Surrogate-model predictions for known or invented materials (not simulated directly):

When bilayer ZrI is calculated with ML-r²SCAN+rVV10 (remark: this method failed a lab check), the work of adhesion is 0.29 J/m^2. When bilayer CoNiO₄ is calculated with ML-r²SCAN+rVV10 (remark: this method failed a lab check), the work of adhesion is 0.50 J/m^2. When bilayer PdS2 is calculated with ML-r²SCAN+rVV10 (remark: this method failed a lab check), the work of adhesion is 0.40 J/m^2. When bilayer YS3 is calculated with ML-r²SCAN+rVV10 (remark: this method failed a lab check), the work of adhesion is 0.33 J/m^2.